Calculated results with some random noise added

4H-SiC, As occupying one Si site and F at a site normally held by C side by side
functional: approximate HSE06
remark: at or just beyond a band edge in HSE06
0/-1 thermodynamic level below the CBM: -0.06 eV

wurtzite GaN in P63mc, interstitial N
functional: approximate HSE06
charge transition level (0/-1) below the conduction band minimum: 0.06 eV

monoclinic ZrO2, Sr_Zr-H_i complex
functional: approximate HSE06
remark: the host may rearrange around Sr_Zr–H_i(+2); a lower state of Sr_Zr–H_i(+2) may be missing; the host may rearrange around Sr_Zr–H_i(+1)
ε(+2/+1) measured down from the conduction band edge: 4.81 eV

alpha-Al2O3 in R-3c, Hf at a site normally held by Al with the Al vacancy as its nearest neighbour
functional: approximate HSE06
charge transition level (-2/-3) below the conduction band minimum: 0.16 eV